Properties predicted by machine learning for known or invented materials:

We ran ML-DFT (r2SCAN) on paired Au-on-Ag and Ag-on-Au antisites in AgAuY (Pnma) (charge: 0) and found that its defect formation energy E<sub>form</sub> of a closely spaced antisite pair is 0.34 eV.